Approximate values from a learned model for possibly hypothetical materials (not calculations).

ML-HSE06 with spin–orbit coupling gives Al0.625Ga0.375As0.0625Sb0.9375/InP on InSb(110) (remark: this method failed a lab check) an electron barrier from the first layer into the second of -0.98 eV. ML-HSE06 with spin–orbit coupling predicts that Al<sub>0.25</sub>In<sub>0.75</sub>As/Ga<sub>0.8125</sub>In<sub>0.1875</sub>Sb grown on InAs(001) (remark: this method failed a lab check) has an electron barrier from the first layer into the second of 0.51 eV.